Rough figures, taken from calculations and perturbed at random

| Compound | Space group | Case | Functional | Remark | E_bind for Mg_Hf[+1] + Sc_Hf[0] ⇌ (Mg_Hf-Sc_Hf)[+1] (positive means attraction) [eV] |
|---|---|---|---|---|---|
| monoclinic HfO2 | P21/c | Mg on Hf's site next to Sc on Hf's site | approximate HSE06 hybrid DFT | the host may rearrange around Mg_Hf–Sc_Hf(+1); the host may rearrange around Mg_Hf(+1) | 0.84 |